ML-r2SCAN predicts that CsMoO₂(PO₄) (Fddd) has a static dielectric constant of 8.6.